A fitted model's guesses for known or invented materials (not simulated directly):

When a silver(111)/lithium niobate (112̄0) stack is calculated with ML-r2SCAN+rVV10 with HSE06 band edges, the electron barrier is 0.77 eV. When a rhodium(001)/yttrium orthovanadate (110) stack is calculated with ML-r2SCAN+rVV10 with HSE06 band edges, the electron barrier is 0.69 eV.